Surrogate-model predictions

Calculations on the cubic LaNi2(111)/orthorhombic YAlO3(110) interface with surrogate r2SCAN+rVV10 (remark: this method failed a lab check: work of separation) yield a work of interfacial separation of 2.1 J/m2.

Calculations on the bcc Li(100)/ferroelectric orthorhombic ZrO2(110) interface with surrogate r2SCAN+rVV10 (remark: this method failed a lab check: work of separation) yield a work of interfacial separation of 1.61 J/m2.

With surrogate r2SCAN+rVV10, we obtain for the Ni2B(112)–AgMg(110) interface (remark: this method has passed no lab check, and failed one on pairs that react) a work of separation (WoS) of 2.97 J/m2.

Calculations on the tetragonal NbP(001)/β′-TaRu(101) interface with surrogate r2SCAN+rVV10 yield a work of interfacial separation of 4.27 J/m2.

Calculations on the LaInO3(010)–Cd(0001) interface with surrogate r2SCAN+rVV10 (remark: this method failed a lab check: a work of adhesion's change between two substrates) yield a work of separation (WoS) of 1.8 J/m2.

With surrogate r2SCAN+rVV10, we obtain for the fcc Ag(100)/tetragonal Y2BiO2(101) interface a work of interfacial separation of 1.04 J/m2.

With surrogate r2SCAN+rVV10, we obtain for the rhombohedral Ni3Se2(10-11)/cubic Mo3Si(100) interface a work of interfacial separation of 3.12 J/m2.

With surrogate r2SCAN+rVV10, we obtain for the cubic HfW2(110)/cubic AlP(110) interface (remark: this method failed a lab check: work of separation) a work of interfacial separation of 3.65 J/m2.

With surrogate r2SCAN+rVV10, we obtain for the tetragonal Ta2B(101)/α-Pt2Si(101) interface a work of interfacial separation of 4.05 J/m2.

Calculations on P63/mmc Sr(0001) on P63/mmc Hf(0001) with surrogate r2SCAN+rVV10 yield a work of interfacial separation of 1.83 J/m2.

Calculations on the rutile RuO2(110)/tetragonal RbAlF4(100) interface with surrogate r2SCAN+rVV10 (remark: this method failed a lab check: work of separation) yield a work of interfacial separation of 0.76 J/m2.

Calculations on the hexagonal Nb4AlC3(0001)/tetragonal NaMgAs(001) interface with surrogate r2SCAN+rVV10 (remark: this method failed a lab check: work of separation) yield a work of interfacial separation of 0.76 J/m2.

With surrogate r2SCAN+rVV10, we obtain for the orthorhombic Y3Ge5(001)/monoclinic NdS2(100) interface (remark: this method failed a lab check: work of separation) a work of interfacial separation of 1.02 J/m2.

With surrogate r2SCAN+rVV10, we obtain for the hexagonal TaSi2(0001)/cubic BaMoO3(100) interface a work of interfacial separation of 2.72 J/m2.

Calculations on the skutterudite IrAs3(110)/cubic CuI(110) interface with surrogate r2SCAN+rVV10 yield a work of interfacial separation of 0.95 J/m2.

Calculations on the cubic ZrC(100)/perovskite KMgH3(110) interface with surrogate r2SCAN+rVV10 (remark: this method failed a lab check: work of separation) yield a work of interfacial separation of 1.25 J/m2.

Calculations on the FeB-type ZrGe(001)/orthorhombic Ru2Si(001) interface with surrogate r2SCAN+rVV10 yield a work of interfacial separation of 3.24 J/m2.

Calculations on the B2 TbMg(111)/body-centered tetragonal In(001) interface with surrogate r2SCAN+rVV10 yield a work of interfacial separation of 2.19 J/m2.

Calculations on the rhombohedral Bi4Se3(0001)/hexagonal Ta4AlC3(0001) interface with surrogate r2SCAN+rVV10 yield a work of interfacial separation of 2.6 J/m2.

With surrogate r2SCAN+rVV10, we obtain for the tetragonal LaOF(100)/monoclinic Al2O3(100) interface a work of interfacial separation of 1.01 J/m2.

With surrogate r2SCAN+rVV10, we obtain for the cubic VN(100)/C15 NdMg2(111) interface a work of interfacial separation of 2.04 J/m2.

Calculations on the D03 Fe3Al(100)/monoclinic CuAl(10-1) interface with surrogate r2SCAN+rVV10 yield a work of interfacial separation of 3.59 J/m2.

Calculations on Fm-3m Ca(111) on I-42d AgAlSe2(110) with surrogate r2SCAN+rVV10 (remark: this method failed a lab check: work of separation) yield a work of interfacial separation of 1.52 J/m2.

Calculations on the cubic VN(100)/AlB2-type YSi2(10-11) interface with surrogate r2SCAN+rVV10 yield a work of interfacial separation of 1.2 J/m2.

With surrogate r2SCAN+rVV10, we obtain for the hexagonal ZnO(10-10)/orthorhombic PdF4(010) interface a work of interfacial separation of 1.31 J/m2.

Calculations on the tetragonal Pd4Se(100)/monoclinic InGa3N4(010) [wurtzite (11-20)] interface with surrogate r2SCAN+rVV10 (remark: this method failed a lab check: work of separation) yield a work of interfacial separation of 2.59 J/m2.

With surrogate r2SCAN+rVV10, we obtain for the cubic ScAl3(110)/monoclinic Ti8Se3(20-1) interface a work of interfacial separation of 3.29 J/m2.

Calculations on the rhombohedral KLaTe2(0001)/trigonal CaI2(0001) interface with surrogate r2SCAN+rVV10 yield a work of interfacial separation of 0.15 J/m2.

Calculations on the CsCl-type ThTe(110)/fcc Ni(111) interface with surrogate r2SCAN+rVV10 yield a work of interfacial separation of 3.13 J/m2.

With surrogate r2SCAN+rVV10, we obtain for the hexagonal TaB2(10-11)/orthorhombic GeSe(100) interface (remark: this method failed a lab check: work of separation) a work of interfacial separation of 0.91 J/m2.

Calculations on the bcc Na(100)/tetragonal Fe2B(101) interface with surrogate r2SCAN+rVV10 yield a work of interfacial separation of 1.17 J/m2.

Calculations on the TiSi2(010) (Cmcm)/ferroelectric orthorhombic ZrO2(100) interface with surrogate r2SCAN+rVV10 (remark: this method failed a lab check: work of separation) yield a work of interfacial separation of 2.41 J/m2.